Please note that all values here are machine-learned estimates of the indicated method's results, not actual calculations or measurements. Some random noise has been added.

The table lists the surrogate HSE06 neutral-pair binding energy for the first-neighbour pair formed by the Zr monovacancy and substitutional As on the Zr site in monoclinic ZrO2 as 3.54 eV.
Method: surrogate HSE06; property: defect-pair binding energy (all species neutral, positive for attraction); structure: Re at a site normally held by Sc and Ta at a site normally held by Sc on neighbouring sites in bixbyite Sc2O3; value: 0.3 eV.
At the surrogate HSE06 level, the neutral-pair binding energy for the Li_Ga substitutional defect adjacent to C on the N sublattice in wurtzite GaN is 0.4 eV.
For a complex of Ge substituting for Zn and the V_Se defect at nearest-neighbour separation in zinc-blende ZnSe, the neutral complex binding energy at the surrogate HSE06 level of theory is 2.1 eV.
This section concerns interstitial Cu immediately neighbouring interstitial Sc in rhombohedral LaAlO3, whose complex binding energy (sum of the two neutral formation energies minus that of the neutral pair) in surrogate HSE06 is -0.05 eV.
Modelling the Au interstitial with P substituting for N as its nearest neighbour in wurtzite GaN with surrogate HSE06, one finds that the defect-pair binding energy (all species neutral, positive for attraction) is about 0.8 eV.
What does surrogate HSE06 give for the neutral-pair binding energy of the 1NN complex of an adsorbed Li atom with a single Co atom replacing W in monolayer WSe2? 1.9 eV.
We consider the 1NN complex of the Ca_La substitutional defect with Cu on the La sublattice in La2O3, for which the surrogate HSE06 binding energy (neutral pair relative to its separate neutral parts, positive if bound) is 0.1 eV.
